# A fitted model's guesses for materials that may not exist (not simulated directly)

| Formula | Space group | Functional | Bulk modulus B0 [GPa] |
|---|---|---|---|
| BaSr3C6 | P2_1 | ML-r2SCAN meta-GGA | 51.3 |